Estimated by a model fitted to DFT

- h-BN (space group P63/mmc), first-neighbour pair formed by Sn at a site normally held by B and the Al_B substitutional defect: ML-estimated HSE06 (remark: shallow levels aren't counted) E(+1/-1) − E_VBM 3.32 eV
- cubic In2O3, vacant In site and a single Ga atom replacing O on neighbouring sites: ML-predicted HSE06 (remark: shallow levels aren't counted) position of the +4/+2 level above the VBM 1.48 eV
- diamond (C), complex of a Be atom occupying a C site and interstitial Cu: surrogate HSE06 (remark: shallow levels aren't counted) ε(0/-1) − E_V 1.53 eV
- 4H-SiC, substitutional boron on the carbon sublattice paired with tin at a carbon site: ML-estimated HSE06 (remark: shallow levels aren't counted) transition level above valence band (0/-1) 1.56 eV
- monoclinic HfO2 (space group P21/c), Ca at a Hf site next to Ca on the Hf site: ML-HSE06 (remark: shallow levels aren't counted) -2/-4 level, VBM-referenced 2.04 eV
- cubic GaSb, Cl occupying one Sb site directly beside Al substituting for Ga: estimated HSE06 (remark: shallow levels aren't counted) (+2/+1) level measured from the valence band maximum 0.31 eV
- rutile GeO2, empty Ge lattice site in the first coordination shell of the Zn_Ge substitutional defect: estimated HSE06 (remark: shallow levels aren't counted) position of the +1/0 level above the VBM 0.29 eV
- rhombohedral LaAlO3, Hf_La-Lu_Al complex: ML-estimated HSE06 (remark: shallow levels aren't counted) thermodynamic +2/+1 level above the valence band 0.26 eV